Neural-network predictions for materials that may not exist.

compound  symmetry  method  result
MgAg$_{8}$In$_{2}$  C2/m  ML-DFT (r2SCAN)  density 9.3 g/cm³
RbMg$_{4}$P$_{3}$  R$\bar{3}$m  ML-hybrid DFT (HSE06)  estimated least direct gap 2.26 eV
BaV2Te6  P-31m  ML-HSEsol  density 5.89 g/cm³
Zn$_{3}$PdAs$_{8}$  P2/m  ML-DFT (r2SCAN)  resistivity times mean free path along worst axis 70 ×10⁻¹⁶ Ω m²
SrCa$_{3}$Se$_{4}$  P$\bar{3}$m1  ML-DFT (r2SCAN)  hole mass (along c) 0.72 m_e
InRuF6  R-3  ML-DFT (r2SCAN)  hole mass (along c) 17.6 m_e
Ba$_{6}$Y$_{2}$Sn$_{2}$O$_{13}$  P$\bar{4}$2m  ML-DFT (r2SCAN)  hole mass (along c) 4.8 m_e
CeRh$_{2}$Ge$_{2}$  I4/mmm  ML-DFT (r2SCAN)  reflectance (650 nm) 52.3 %